Within ML-r²SCAN+rVV10 with HSE06 band edges, monolayer ZrS3 on Ru(0001) (remark: this method failed a lab check) is found to have an electron barrier height of 0.19 eV.
The (010) surface of Ta2Rh3Si5 (Ibam) was studied in ML-RPBE, where its H adsorption energy (RPBE) equals -0.10 eV.
Within ML-DFT (r2SCAN), NaLa2(CO3)3F (P-6m2) is found to have an electron effective mass m* of 5.9 m₀.
Within ML-r²SCAN+rVV10, HfFGa (I4/mmm) is found to have a heat of formation of -1.76 eV per atom.